Estimates from a network trained on simulations for possibly hypothetical materials:

## Ca2OsH2 (space group I4/mmm)
ML-DFT (r2SCAN) results
bulk modulus: 53 GPa

## Hg5Te3As2S5 (100) surface (space group Pc), from the bulk band edges
ML-hybrid DFT (HSE06) results
ionization energy: 5.61 eV

## C2/c Cu6Sn5(110)/P-4m2 InGaAs2(100) [zincblende (110)] interface
ML-r2SCAN+rVV10 results
remark: this method failed a lab check
work of separation: 1.20 J/m²

## P6_3mc BeO(11-20)/P4_2/mnm SnO2(110)
ML-r2SCAN+rVV10 with HSE06 band edges results
valence offset (film less substrate): 0.07 eV

## MnCoRuSb (space group F-43m), (100) surface
ML-DFT (r2SCAN) results
work function: 4.10 eV

## amorphous Se-Ge-Si (12 at.% Ge and 9 at.% Si, balance Se)
ML-hybrid DFT (HSE06) results
remark: a learned potential made the glass
estimated gap without tail states: 2.44 eV

## BaMgAg2F8 (space group P2_1/c), at 300 K
ML-DFT (r2SCAN) results
isotopically pure lattice thermal conductivity: 1.40 W/(m K)

## B14Se5 (041) surface (space group Cmcm)
ML-r2SCAN+rVV10 results
surface energy: 1.21 J/m²

## SbCClO2 (001) surface (space group P2_1)
ML-r2SCAN+D4 results
ionization energy: 6.96 eV

## Cu2SnO4 (space group Imma), oxygen vacancy migration, ion charge: -2, path: the easiest
ML-r2SCAN on a learned potential's paths results
migration barrier: 0.88 eV

## Ba2Pd3CuSn4 (115) surface (space group P-4m2)
ML-RPBE results
adsorption energy of C by RPBE: 3.74 eV

## NiMoWO6 (space group P-31c)
ML-hybrid DFT (HSE06) results
estimated band gap: 1.48 eV

## MgIn14Bi (space group Amm2)
ML-DFT (r2SCAN) results
plasma frequency: 5.84 eV

## Fm-3m Au(100)/P4/mbm KAlF4(001) interface
ML-r2SCAN+rVV10 results
remark: this method failed a lab check
work of separation: 0.25 J/m²

## Cu3Au(111)–ScN(001) interface
ML-r2SCAN+rVV10 with HSE06 band edges results
electron barrier: -0.09 eV

## AgCuTe2Se4 (space group I-4)
ML-DFT (r2SCAN) results
mean lattice thermal conductivity with one isotope of each element at 300 K by the Boltzmann equation in r2SCAN: 0.50 W/(m K)